Surrogate-model predictions

* BeO (P63mc), Te on interstitial sites, q = 0, wurtzite: estimated HSE06 migration barrier 1.56 eV
* WSe2 (P63/mmc), interstitial As diffusion, bulk 2H, charge +1: estimated HSE06 activation energy for migration 1.02 eV
* AlAs (F-43m), C migration by the interstitial mechanism, zinc-blende, charge +2: surrogate r2SCAN energy barrier for diffusion (excluding formation) 1.08 eV
* GaAs (F-43m), Sr migration by the vacancy mechanism, zinc-blende, on Ga's site, paired with a vacancy of Ga, charge -4: ML-predicted r2SCAN hopping barrier for long-range diffusion 2.38 eV
* C (Fd-3m), vanadium migration by the interstitial mechanism, diamond-cubic, charge +3: estimated r2SCAN meta-GGA migration barrier 1.57 eV
* Sc2O3 (Ia-3), As hopping via vacancies, bixbyite, on O's site, paired with a vacancy of O, charge +1: estimated HSE06 kinetic barrier to long-range diffusion 2.18 eV
* hexagonal La2O3, I in interstitial configuration [+1]: estimated HSE06 migration barrier 0.99 eV
* SiC, substitutional Bi on the C sublattice diffusing with a C vacancy with charge 0, 4H: estimated HSE06 migration enthalpy 5.38 eV